compound & symmetry & case & theory & remark & result \\
\hline
Sr$_5$Sb$_3$(11-21) slab & P6$_3$/mcm, No. 193 & - & ML-r2SCAN+rVV10 & - & specific surface energy 0.67 J/m2 \\
BaMoF$_6$ & P-1, No. 2 & - & ML-r2SCAN+U & - & effective mass of electrons 19.2 m0 \\
Ga$_{27}$As$_{26}$N & P1, No. 1 & N$_{Ga}$ & ML-DD-RSH-CAM & further charges may be stable & (0/−1) acceptor level above the valence band 1.06 eV \\
β-AlGaO$_3$/β-AlIn$_x$Ga$_{1-x}$O$_3$ (x = 0.25) on β-Al$_{1.5}$In$_{0.25}$Ga$_{0.25}$O$_3$(001) & - & - & an ML model of a dielectric-dependent hybrid with spin–orbit coupling & this method failed a lab check & conduction band lineup (β-AlIn$_{0.25}$Ga$_{0.75}$O$_3$ measured from β-AlGaO$_3$) -0.43 eV \\
BaMg2F6 & Pnma & at 300 K & ML-DFT (r2SCAN) & - & isotopically pure κ$_{ph}$ 2.66 W/(m·K) \\
amorphous Nb38Hf35Al22Si5 oxide & - & - & ML-r2SCAN+rVV10 & a learned potential made the glass & Young's modulus of elasticity 108 GPa \\
CuBa$_2$Se$_3$ & C2/m, No. 12 & - & ML-r2SCAN+rVV10 & - & estimated bandgap 0.00 eV \\
MgIrNbO$_6$ & P4$_2$nm, No. 102 & - & ML-r2SCAN+D4 & - & formation energy per atom -2.14 eV atom⁻¹ \\